Learned estimates of DFT results (not first-principles results)

CsKHgF6 (space group P3m1); ML-r2SCAN shifted to the HSE06 gap; direct optical absorption coefficient α at λ = 589 nm 0 per μm